Estimates, from a fitted model

Columns: ML-estimated bulk modulus [GPa]; ML-estimated Debye θ [K]
Ni$_{2}$CaSb$_{2}$: 80, 250
CuZrAs$_{6}$O$_{12}$: 37.4, 310
PTe: 25.8, 190
Ga$_{2}$Mn$_{2}$O$_{7}$: 215, 600
CsAlGe2Bi2O9: 57, 310
CsAs$_{3}$: 12.2, 130
MgGeBr$_{6}$ (Fm$\bar{3}$m): 19.4, 180
Sr3Yb2(SiO4)3: 124, 470
BeGd2O4: 139, 410
CrHgSe4: 35.8, 180
CuSrO$_{3}$: 125, 430
Sc$_{2}$HfO$_{5}$: 169, 520
CrO$_{1.8}$S$_{0.2}$: 162, 590
Hf$_{0.9}$Ti$_{0.1}$C$_{0.97}$ (Fm$\bar{3}$m): 240, 570
Ti$_{0.94}$Zr$_{0.06}$B$_{1.97}$: 249, 1200
K$_{0.99}$Rb$_{0.01}$TaO$_{3}$: 190, 510
Si$_{2}$NiO$_{5}$: 128, 670
Pr2NdNi3O9: 168, 450
GaLuSe$_{3}$: 43.0, 200
Sn$_{3}$Hf$_{3}$Si$_{2}$: 113, 290
IrAl$_{3}$Eu$_{2}$: 79, 240
TeBr$_{2}$ (tellurium(II) bromide): 13.2, 130
GaZrTe: 85, 310
TbSbO$_{4}$: 158, 420